Rough figures, taken from calculations and perturbed at random.

Evaluating the binding energy (positive if they attract) (between neutral defects) for F incorporated on the O sublattice adjacent to Al incorporated on the Ga sublattice in beta-Ga2O3 (C2/m) with approximate HSE06 hybrid DFT gives -0.4 eV.
The approximate r2SCAN meta-GGA number for the metastable transition level above valence band (0/-1) of Ti incorporated on the Zr sublattice adjacent to Sr incorporated on the Zr sublattice in m-ZrO2 (remark: the host may rearrange around Sr_Zr–Ti_Zr(0)) is about 1.31 eV.
Based on approximate r2SCAN meta-GGA, the activation energy of diffusion for diffusion of the Ta_Cu-V_Cu complex in cubic Cu (Fm-3m, fcc) is estimated at about 2.00 eV.
Approximate r2SCAN meta-GGA | substitutional Sn on the Al, Ga or In site at the In0.5Al0.5P/In0.5Ga0.5P(001) heterointerface (2D concentration of 1.55×10¹⁴ atoms per cm²) | energy relative to the main interface site (in place of In, in the eighth atomic layer of In0.5Ga0.5P) | about 0.01 eV
Turning to a B vacancy adjacent to S incorporated on the N sublattice in c-BN (remark: S_N–v_B(0) has rearranged away from the named sites), the approximate HSE06 hybrid DFT binding energy (positive if they attract) (S_N(+1) + v_B(-1) → S_N–v_B(0)) amounts to 4.02 eV.
